Estimates, from a fitted model

The standard ML-estimated enthalpy of formation from the elements of Th2Nb3Cl9O7 is -2.73 eV per atom.
Exercise 4. Use the fact that the ML-estimated volume per atom of U2Mo2Br2O17 is 15.60 Å³.